Estimates, from a fitted model

For each compound: ML-estimated band-gap energy [eV]; ML-estimated melting point [kelvins]; ML-estimated coefficient of linear thermal expansion [10⁻⁶/K]
KCuSe2 | 1.18 816 27
Li0.8H0.2TaO3 | 4.38 1664 11
PbRu0.03Ti0.97O3 | 3.46 1416 5.7
Tb0.05Ba2BiIn0.95S5 | 2.23 1322 13
BiSbY0.94Ce0.06O4Cl | 2.19 1325 13
Cd3HgS4 | 1.80 1434 3.1
Mg0.5Nb2Pb0.5O6 | 3.30 1604 6.3
K5YB8O16 | 5.45 1184 21
PAgSe3 | 1.89 713 17
Rb0.6K0.4BiO2 | 2.71 994 23
KLa2TaO6 | 4.62 2204 10
LiC2CoH2S7 | 2.47 633 21
Y2MgMnTe6 | 0.68 1294 13
Sm4Se2.88S0.12O4 | 1.91 1814 12
Al2SnTe4 | 1.26 1046 14
Mn0.65As1.07Sb0.398Bi1.592Te5 | 0.27 819 16
Cs0.1K0.9I | 5.83 899 41
Cu0.999Ag0.001Br | 3.02 767 15
Nb2ZnAg2Se11 | 1.18 1061 14
HAg3Se2 | 1.17 836 22
Ba3As2Se6 | 1.71 1158 17
CsCaErZn5S8 | 3.06 1599 13
CeSmIn4O9 | 3.11 2005 10
S(PO4)Cl | 5.08 451 25